Output of a DFT surrogate for real and hypothetical materials

According to ML-r²SCAN with HSE06's shift, amorphous Ti$_{0.72}$Y$_{0.13}$Si$_{0.11}$Ta$_{0.04}$O$_x$ (remark: a learned potential made the glass; this method failed a lab check) has a predicted optical band gap (Tauc) of 4.17 eV.
According to ML-r²SCAN+rVV10, amorphous Si-Mg-Zr-Y-O-N (cation ratio Si:Mg:Zr:Y = 59:23:14:4, N/(N+O) = 0.3) (remark: a learned potential made the glass) has a mass density of 3.32 g/cm³.
According to ML-HSE06, Mn$_2$(PO$_4$)$_3$ (R$\bar{3}$) has a predicted band gap of 0.20 eV.
According to ML-RPBE, a (001)-oriented surface of Hf$_5$Zr$_{15}$Bi$_{12}$Pd$_4$ intermetallic (Cm) has a ΔE_OH* (RPBE) of -1.64 eV.
According to ML-HSE06, Te on Sb's site in Cs7SbTe2 (Cmc21) (remark: further charges may be stable) has a (0/+1) defect level above the top of the valence band of 1.18 eV.
At the ML-r2SCAN level, WCo$_3$ intermetallic (P6$_3$/mmc) shows an electrical resistivity at 300 K of 34.7 μΩ·cm.
According to ML-r²SCAN with hybrid band edges, amorphous Be0.9Mg0.1O1 on GaN (remark: a learned potential made the glass; this method failed a lab check) has a CBO (Be$_{0.9}$Mg$_{0.1}$O$_1$ relative to GaN) of 2.89 eV.
At the ML-r2SCAN level, RbGa(SeO$_4$)$_2$ (C2/m) (remark: without LO-TO splitting) shows a top zone-centre optical mode of 988 cm^-1.
According to ML-r2SCAN, a neutral missing zinc atom in Mg$_6$Zn$_5$ intermetallic (C2/m) (Zn-rich) has a defect formation energy of 0.41 eV.
At the ML-r²SCAN+rVV10 with HSE06 band edges level, rhombohedral TeO$_3$ (01$\bar{1}$2)/cubic ZnTe (110) shows a VBO (TeO$_3$ relative to ZnTe) of -2.77 eV.
According to ML-HSE06 + spin-orbit coupling, Zn0.4375Cd0.5625Se/In0.1875Al0.6875Ga0.125Sb on InAs0.6875P0.3125(001) (remark: this method failed a lab check) has a CBO (In$_{0.1875}$Al$_{0.6875}$Ga$_{0.125}$Sb relative to Zn$_{0.4375}$Cd$_{0.5625}$Se) of 0.94 eV.
According to ML-r²SCAN+rVV10, cerium dysprosium carbide (Ce$_9$Dy$_3$C$_4$) (Cm) has an intraband plasma frequency of 1.08 eV.
According to ML-r2SCAN, amorphous SiO2/HfO2 with an oxide layer of 50% Ca and 50% Ti (remark: a learned potential made the glass; this method failed a lab check; the HfO2 is largely crystalline) has a ΔV$_T$ of -0.442 V.
According to ML-r2SCAN, NbRh/GaSb (110) has an interfacial energy σ of 0.41 J/m^2.
According to ML-r²SCAN+rVV10, the interface between Pt (001) and Si-terminated CoSi (111) (FeSi type) (remark: this method failed a lab check) has a separation work of 4.30 J/m^2.
According to ML-r2SCAN, the (010) surface of La4Cu2Ni9Ge8 (P2/c) has a vacuum work function of 3.83 eV.
At the ML-HSE06 level, BaGdYSiSe$_2$ (P3m1) shows a predicted band gap of 0.00 eV.
At the ML-r2SCAN level, the Rh(Pt) alloy at 600 K shows a GB segregation free energy of -0.22 eV.
At the ML-r2SCAN level, crystalline Hf3V on amorphous ZrO2 with 7 O/nm² between them (remark: a learned potential made the glass) shows a work of separation W$_{sep}$ without relaxation of 3.46 J/m^2.
At the ML-r²SCAN with HSE06 band edges level, MgLa on Cd2SeTe(001) (remark: this method failed a lab check) shows a φ$_{Bn}$ of -0.36 eV.
According to ML-r²SCAN on a learned potential's paths, migration of the oxygen vacancy in yttrium gallium oxide (YGaO$_3$) (Pnma) (ion charge: -2, path: the easiest) has a diffusion barrier of 0.58 eV.
According to ML-r²SCAN+rVV10, MgHPO$_3$·6H$_2$O (R3) has an effective mass (holes) of 15.2 m₀.
At the ML-r²SCAN+rVV10 level, the Ge$_2$SeO (001) surface (P2$_1$/m) shows a valence band maximum below the vacuum level of 5.04 eV.
According to ML-r²SCAN with hybrid band edges, an amorphous Ga$_2$Hf$_2$O$_7$ gate dielectric on InP (remark: a learned potential made the glass; this method failed a lab check) has a CBO (Ga$_2$Hf$_2$O$_7$ relative to InP) of 1.84 eV.
According to ML-r2SCAN, Ti$_2$AlN/Ga$_2$AsSb (110) has an interfacial energy σ of -0.30 J/m^2.
At the ML-RPBE level, the (021) surface of ThFePb3 (Cmcm) shows a ΔE_CO* (RPBE) of -1.24 eV.
At the ML-r²SCAN+rVV10 with HSE06 band edges level, the interface between Au (111) and MgAl$_2$O$_4$ (001) (spinel type) shows a φ$_{Bn}$ of 4.01 eV.
At the ML-r²SCAN+rVV10 level, Al(111) on PbWO4(001) (scheelite structure) (remark: this method failed a lab check) shows a separation work of 0.69 J/m^2.
At the ML-HSE06 level, ZnP4H14Se12O6 (P-1) shows a predicted band gap of 2.54 eV.
According to ML-r²SCAN+rVV10 with HSE06 band edges, cubic NaF (100)/monoclinic Ga$_2$O$_3$ (100) has a VBO (NaF relative to Ga$_2$O$_3$) of -1.95 eV.
According to ML-r²SCAN+D4, YHf2N2 (P-3m1) has a formation energy from the elements of -1.56 eV/atom.
According to ML-r²SCAN+D3, BiFH₂O₂(001) (P2₁/m) has a γ$_{surf}$ of 0.25 J/m^2.